Learned estimates of DFT results for real and hypothetical materials (not first-principles results).

Al0.4375Ga0.5625As0.75P0.25/AlAs, coherently strained to (001)-oriented In0.125Ga0.875As / ML-HSE06+SOC (remark: this method failed a lab check) / barrier height for electrons going from Al0.4375Ga0.5625As0.75P0.25 to AlAs: -0.1 eV
Ge0.9375Sn0.0625/In0.375Ga0.625As0.3125P0.6875 on Si0.25Ge0.75(001) / ML-HSE06+SOC (remark: this method failed a lab check) / barrier height for electrons going from Ge0.9375Sn0.0625 to In0.375Ga0.625As0.3125P0.6875: 0.1 eV
In0.3125Ga0.6875As0.4375P0.5625/AlAs, coherently strained to (001)-oriented AlAs / ML-HSE06+SOC (remark: this method failed a lab check) / barrier height for electrons going from In0.3125Ga0.6875As0.4375P0.5625 to AlAs: 0.1 eV
In0.75Al0.25As0.3125P0.125Sb0.5625/InAs, coherently strained to (001)-oriented InSb / ML-HSE06+SOC (remark: this method failed a lab check) / barrier height for electrons going from In0.75Al0.25As0.3125P0.125Sb0.5625 to InAs: -0.6 eV
ZnCdSe (43.75% Zn)/InAlP (87.5% In), coherently strained to (001)-oriented GaAs / ML-HSE06+SOC (remark: this method failed a lab check) / barrier height for electrons going from Zn0.4375Cd0.5625Se to In0.875Al0.125P: 0.4 eV
Si0.34375Ge0.65625/Si0.5Ge0.5 on Ge0.9375Sn0.0625(110) / ML-HSE06+SOC (remark: this method failed a lab check) / barrier height for electrons going from Si0.34375Ge0.65625 to Si0.5Ge0.5: -0.1 eV
Ge/In0.0625Ga0.9375As0.8125P0.1875, coherently strained to (110)-oriented Ge / ML-HSE06+SOC (remark: this method failed a lab check) / barrier height for electrons going from Ge to In0.0625Ga0.9375As0.8125P0.1875: 0.0 eV
In0.8125Ga0.1875As0.375P0.625/AlGaAs (43.75% Al), coherently strained to (001)-oriented GaAs / ML-HSE06+SOC (remark: this method failed a lab check) / barrier height for electrons going from In0.8125Ga0.1875As0.375P0.625 to Al0.4375Ga0.5625As: 0.6 eV